ML estimates:

P-3m1 ZrS2(0001) on Fm-3m YN(100) was studied in ML-r2SCAN+rVV10 (remark: this method failed a lab check), where its interfacial work of separation equals 0.7 J m-2. Within ML-r2SCAN with HSE06 band edges, chlorine at the oxygen position in 6H-Ba4Ta2O9 (P6_3/m, no. 176) (in the growth that favours it most) (remark: further charges may be stable) is found to have a formation energy with the Fermi level at midgap of 0.8 eV. Within ML-DD-RSH-CAM, Li on Zn's site in CdZnTe2 (I-42d) (remark: further charges may be stable) is found to have a (0/-1) thermodynamic transition level above the valence band edge of 0.0 eV. CuSCN (R3m, no. 160) was studied in ML-r2SCAN+rVV10, where its effective hole mass equals 1.0 m_e. Li2SBr6 (P-31m, no. 162) was studied in ML-r2SCAN+rVV10, where its electron band mass equals 1.1 m_e. Within ML-DFT-r2SCAN, the magnesium–yttrium anti-site defect pair in YPd2Mg (Fm-3m, no. 225) (charge: 0) is found to have a site-exchange energy for two neighboring atoms of 0.3 eV. the hexagonal SrAgP(10-10)/orthorhombic AlGaN2(010) [wurtzite (10-10)] interface was studied in ML-r2SCAN+rVV10 (remark: this method failed a lab check), where its interfacial work of separation equals 1.1 J m-2. Within ML-r2SCAN+U and HSE06, Ba7CuB8MoO22 (P-1) is found to have an ε∞ of 3.1. Al3AsS3 (C2/m, no. 12) was studied in ML-DFT-r2SCAN, where its compression modulus equals 42 GPa. Within ML-DFT-r2SCAN, the (102) surface of Mo4SiB4 (P-4m2, no. 115) is found to have an electron work function of 4.7 eV. An isolated Sc solute atom in body-centered cubic Al was studied in ML-DFT-r2SCAN, where its ΔH_sol (elemental solute reference) equals -1.2 eV. Within ML-HSE06 + SOC, Al0.0625Ga0.9375As/Ge on GaAs(001) (remark: this method failed a lab check) is found to have a conduction band step from the first layer to the second layer of 0.0 eV. Within ML-r2SCAN+rVV10, the rhombohedral CsICl2(01-12)/orthorhombic Nb3B4(011) interface (remark: this method failed a lab check) is found to have an interfacial work of separation of 2.3 J m-2. monolayer WSe2 covered by Ba0.6Si0.4O1.4 was studied in ML-r2SCAN with hybrid band edges (remark: a learned potential made the glass; this method failed a lab check), where its conduction band discontinuity (insulator relative to the semiconductor) equals 3.0 eV. GdAgTe2 (I41md) was studied in ML-DFT-HSE06, where its ε∞ equals 10. amorphous 66.7In2O3-21.7MgO-11.7SnO2 (mol%) was studied in ML-r2SCAN+rVV10 (remark: a learned potential made the glass), where its mass per unit volume equals 6.5 g/cc. Within ML-r2SCAN with HSE06 band edges, holmium at the tin position in kesterite Cu2ZnSnS4 (remark: further charges may be stable; 4f levels left out) is found to have a (+1/0) thermodynamic transition level above the valence band edge of 0.1 eV. amorphous 74HfO2-17CaO-9TiO2 (mol%) was studied in ML-r2SCAN+rVV10 (remark: a learned potential made the glass), where its formation energy equals -3.7 eV per atom. Within ML-r2SCAN+U+rVV10, the (001) surface of Ba3Zr2MoO9 (C2/m, no. 12) is found to have an ionisation energy of 3.0 eV. Within ML-DFT-r2SCAN, CoVO4 (Cmcm) is found to have a modulus of rigidity (G) of 76 GPa. Within ML-r2SCAN+rVV10 on a learned potential's paths, zinc diffusion via vacancies in Zn2TeS (P-4m2, no. 115) (ion charge: 2, path: the easiest) is found to have an E_mig of 1.0 eV. Within ML-r2SCAN+rVV10, amorphous 60.4SiO2-35.4MgO-4.2Y2O3 (mol%) (remark: a learned potential made the glass) is found to have a Young's modulus of 89 GPa. The (0001) surface of CaY9Sc2Zn6Cu2 (P-6m2, no. 187) was studied in ML-DFT-r2SCAN, where its electron work function equals 2.8 eV. Fe56B33Zr11 metallic glass was studied in ML-DFT-r2SCAN (remark: a learned potential made the glass; the modulus is about 15% above a fully relaxed glass's), where its Young's modulus equals 186 GPa. In0.125Ga0.875P/GaAs0.125Sb0.875 on InAs(001) was studied in ML-HSE06 + SOC (remark: this method failed a lab check), where its conduction band step from the first layer to the second layer equals 0.4 eV. CrTaO4 (R-3, no. 148) was studied in ML-DFT-r2SCAN, where its predicted energy band gap equals 2.3 eV. amorphous Si53Mg47 oxynitride with 32% N was studied in ML-DFT-HSE06 (remark: a learned potential made the glass), where its predicted band gap including tail states equals 4.2 eV. Within ML-DFT-r2SCAN, a neutral missing yttrium atom in Y2P6In (P-3m1, no. 164) (Y-rich) is found to have a defect formation energy of 4.8 eV. Within ML-DFT-r2SCAN, BaRuF6 (C2, no. 5) is found to have a predicted energy band gap of 0.6 eV. Y4AuGa3 (Cmmm, no. 65) was studied in ML-r2SCAN+rVV10, where its compression modulus equals 76 GPa. The (110) surface of Mg2Ti6Zn (I4/mmm, no. 139) was studied in ML-DFT-r2SCAN, where its surface energy σ equals 1.7 J m-2. The (321) surface of Pb3Ge (Pm-3n, no. 223) was studied in ML-DFT-PBEsol, where its surface energy σ equals 0.4 J m-2.